In (I4/mmm), dilute Ir solute
functional: ML-r²SCAN
heat of solution from its element: 0.75 eV

BaMg2Bi2(0001) with a Ba2HfS4(001) overlayer, fit 2
functional: ML-r²SCAN+rVV10 with HSE06 band edges
valence offset (film less substrate): -2.26 eV